Machine-learning estimates, not calculations

At the ML-r2SCAN+rVV10 level, Fm-3m PbS(111) on I41/amd ThCl4(100) shows a work of separation of 0.22 J/m².

At the ML-r2SCAN+rVV10 level, Ag₂GeO₃(001)/TiS₃(101̄) shows a work of separation of 0.91 J/m².

At the ML-r2SCAN+rVV10 level, Hf₂Si(001)/YNiSb(100) (remark: this method failed a lab check: work of separation) shows a work of separation of 2.89 J/m².

At the ML-r2SCAN+rVV10 level, Ta₂B(001)/cubic C(100) (remark: this method failed a lab check: work of separation) shows a work of separation of 6.51 J/m².

According to ML-r2SCAN+rVV10, Y₃Ge₄(001)/NbSe₂(0001) has a work of separation of 1.46 J/m².

According to ML-r2SCAN+rVV10, NiSb₂(010)/bcc W(100) has a work of separation of 3.15 J/m².

At the ML-r2SCAN+rVV10 level, a film of Co(0001) on Al₂SiO₅(101) (andalusite type) (remark: this method failed a lab check: a work of adhesion's change between two substrates) shows a work of separation of 0.98 J/m².

According to ML-r2SCAN+rVV10, Fm-3m Pt(111) on P6/mmm TaB2(10-12) has a work of separation of 4.74 J/m².

At the ML-r2SCAN+rVV10 level, CsN₃(110)/BaS₃(100) shows a work of separation of 0.17 J/m².

According to ML-r2SCAN+rVV10, NiGe(001)/ScPd₃(100) has a work of separation of 3 J/m².

According to ML-r2SCAN+rVV10, ScSi(010)/Zn₃Mo₂O₉(001) (remark: this method failed a lab check: work of separation) has a work of separation of 2.05 J/m².

At the ML-r2SCAN+rVV10 level, Fm-3m CaF2(110) on Pm-3m Na3OCl(110) shows a work of separation of 0.77 J/m².

According to ML-r2SCAN+rVV10, BaZnF₄(010)/LaYO₃(100) has a work of separation of 0.96 J/m².

According to ML-r2SCAN+rVV10, P4/nmm ZrS(001) on P4mm BaTiO3(100) (remark: this method failed a lab check: work of separation) has a work of separation of 0.85 J/m².

According to ML-r2SCAN+rVV10, Pm-3m TiRu(100) on I4/mmm Mn3Ga(001) has a work of separation of 4.21 J/m².

According to ML-r2SCAN+rVV10, a film of La(111) on MoSi₂(110) (molybdenum disilicide type) (remark: this method has passed no lab check, and failed one on pairs that react) has a work of separation of 2.71 J/m².

According to ML-r2SCAN+rVV10, CuAu₃(100)/YGa₂(101̄1) has a work of separation of 2.77 J/m².

According to ML-r2SCAN+rVV10, Hf(0001)/GaP(110) (remark: this method failed a lab check: work of separation) has a work of separation of 2.83 J/m².

According to ML-r2SCAN+rVV10, TiRe(110)/NbP(101) has a work of separation of 4.88 J/m².

According to ML-r2SCAN+rVV10, Ag(110)/TaBO₄(110) (remark: this method failed a lab check: work of separation) has a work of separation of 0.64 J/m².

According to ML-r2SCAN+rVV10, Nb₄AlC₃(0001)/cubic C(111) (remark: this method failed a lab check: work of separation) has a work of separation of 6.36 J/m².

At the ML-r2SCAN+rVV10 level, LaZn(111)/CoSi(111) shows a work of separation of 3.05 J/m².

According to ML-r2SCAN+rVV10, CoO(100)/SiC(100) (F4̄3m) has a work of separation of 2.35 J/m².

At the ML-r2SCAN+rVV10 level, PdHg(110)/Ir₃Si₄(100) shows a work of separation of 2.24 J/m².